ML estimates:

Calculations on bilayer MoCu2S4 with ML-r2SCAN+rVV10 (remark: this method failed a lab check) yield a work of separation of 0.282 J/m². With ML-r2SCAN with hybrid band edges, we obtain for a GaSb channel with an a-Hf0.8Al0.2O1.9 dielectric (remark: a learned potential made the glass; this method failed a lab check) an electron barrier of 2.40 eV.